Estimated by a model fitted to DFT

At the ML-estimated HSE06 level, the first-neighbour pair formed by the Cr interstitial and the Mg_Ga substitutional defect in monoclinic Ga2O3 (remark: shallow levels aren't counted) shows a distance of the +3/+2 level below the conduction band of 3.95 eV. At the ML-predicted HSE06 level, Ca on Al's site next to F on O's site in α-Al2O3 (remark: shallow levels aren't counted) shows a E_C − ε(0/-2) of 0.38 eV. According to ML-estimated HSE06, interstitial vanadium neighboring a Zr-for-Al substitution in w-aluminium nitride (remark: shallow levels aren't counted) has an E_c − ε(4+/3+) of 4.61 eV. According to ML-estimated HSE06, a complex of F at an O site and a Cr atom at an interstitial site in monoclinic HfO2 (remark: shallow levels aren't counted) has a charge transition level (+2/+1) below the conduction band minimum of 2.24 eV.